Machine-learning estimates, not calculations

- 2H-WSe2 (space group P63/mmc), C on W's site next to Ti on W's site: ML-predicted DFT-HSE06 binding energy E_b (Fermi level at the conduction band minimum, > 0 is attractive) -0.91 eV
- diamond-cubic Ge (space group Fd-3m), Zn on Ge's site next to interstitial vanadium (V, which isn't a vacancy): ML-predicted DFT-HSE06 (remark: shallow levels aren't counted) trap level E_t − E_v (0/1+) 0.08 eV
- corundum (Al2O3), C–Se complex (C(O)–Se(O)): ML-DFT-HSE06 binding energy E_b ((C(O)-Se(O)) (q = -1) from C(O) (q = -1) + Se(O) (q = 0), > 0 is attractive) 0.55 eV
- monoclinic ZrO2, K–Se complex (K(Zr)–Se(O)): ML-predicted DFT-HSE06 binding energy E_b ((K(Zr)-Se(O)) (q = -3) from K(Zr) (q = -3) + Se(O) (q = 0), > 0 is attractive) 0.58 eV
- HfZrO4 (space group Pc, No. 7), La–P complex (La(Hf)–P(O)), an ordered alloy: ML-estimated DFT-HSE06 (remark: shallow levels aren't counted) trap level E_t − E_v (4+/6+) 1.57 eV
- GaN, Ni(i) migration, +1 charge state: ML-DFT-r2SCAN migration barrier 0.82 eV
- 4H-SiC (space group P63mc, No. 186), La–S complex (La(C)–S(C)): estimated DFT-HSE06 binding energy E_b ((La(C)-S(C)) (q = +3) from La(C) (q = +1) + S(C) (q = +2), > 0 is attractive) -0.13 eV
- cubic Y2O3 (space group Ia-3), C on Y's site next to Hf on Y's site: ML-predicted DFT-HSE06 binding energy E_b (neutral pair from neutral constituents, > 0 is attractive) 2.37 eV
- zinc-blende GaAs (space group F-43m), In on Ga's site next to Ni on Ga's site: ML-DFT-HSE06 binding energy E_b ((In(Ga)-Ni(Ga)) (q = -1) from In(Ga) (q = 0) + Ni(Ga) (q = -1), > 0 is attractive) -0.02 eV
- ferroelectric orthorhombic HfO2, vacancy–O complex (V(Hf)–O(i)): ML-estimated DFT-HSE06 binding energy E_b (Fermi level at the host's own trapped hole's level, > 0 is attractive) 2.52 eV
- cuprite Cu2O, pair made of a F interstitial defect and a vanadium interstitial defect: ML-DFT-HSE06 (remark: shallow levels aren't counted) trap depth E_c − E_t (0/1+) 0.52 eV
- CuAu-type InGaAs2, C–Sb complex (C(Ga)–Sb(Ga)), an ordered alloy: surrogate DFT-HSE06 (remark: shallow levels aren't counted) trap level E_t − E_v (2+/3+) 0.36 eV